Machine-learning estimates, not calculations

Calculations on the carbon–tungsten complex (CO–WZr) in baddeleyite (ZrO2) with estimated HSE06 (remark: shallow levels aren't counted) yield a trap depth Ec − Et (4+/0) of 2.83 eV. With surrogate HSE06, we obtain for the copper–silicon complex (CuAl–SiO) in corundum (Al2O3) (remark: shallow levels aren't counted) a trap depth Ec − Et (1−/2−) of 3.46 eV. Calculations on the niobium–titanium complex (NbGa–TiGa) in monoclinic Ga2O3 with surrogate HSE06 (remark: shallow levels aren't counted) yield a trap depth Ec − Et (2+/1+) of 1.09 eV. Calculations on the oxygen–zinc complex (OSi–ZnSi) in zinc-blende Si0.5Ge0.5 (space group F-43m, #216) (ordered alloy structure) with ML-estimated HSE06 (remark: shallow levels aren't counted) yield a trap depth Ec − Et (0/1−) of 0.4 eV. With ML-predicted HSE06, we obtain for the hydrogen–sodium complex (H_{i}–Na_{i}) in O4 Si1 Zr1 (space group I4_1/amd, #141) (remark: shallow levels aren't counted) a trap depth Ec − Et (2+/0) of 2.25 eV. With estimated HSE06, we obtain for the lutetium–tantalum complex (LuCa–TaCa) in fluorite CaF2 (remark: shallow levels aren't counted) a trap depth Ec − Et (4+/3+) of 5.64 eV. Calculations on the arsenic–gallium complex (AsIn–GaP) in ZB InP with ML-predicted HSE06 (remark: shallow levels aren't counted) yield a trap depth Ec − Et (1+/0) of 0.92 eV. With ML-HSE06, we obtain for Be on Mg's site next to Ti on Mg's site in MgO (space group Fm-3m) (remark: shallow levels aren't counted) a trap depth Ec − Et (0/1−) of 0.26 eV.